These calculated values have been blurred a little, so none is exact

crystal & space group & case & functional & remark & result \\
\hline
monoclinic hafnium dioxide & - & magnesium replacing hafnium adjacent to tungsten replacing hafnium & approximate HSE06 hybrid DFT & - & (-2/-3) triple acceptor level above the valence band 5.7 eV \\
4H-SiC & P63mc & N on C's site next to N on C's site & approximate HSE06 hybrid DFT & N_C–N_C(+1) may not be converged & (+2/+1) double donor level above the valence band 3.02 eV \\
alpha-Al2O3 & R-3c & Ge on Al's site next to Mg on Al's site & approximate HSE06 hybrid DFT & some electrons of Ge_Al–Mg_Al(-3) may be the host's own & (-2/-3) triple acceptor level above the valence band 7.7 eV \\
HZO (HfZrO$_{4}$) & Pc, no. 7 & magnesium replacing hafnium adjacent to strontium replacing hafnium, an ordered alloy & approximate HSE06 hybrid DFT & the host may rearrange around Mg_Hf–Sr_Hf(-2) & (-2/-4) transition level above the valence band 1.68 eV \\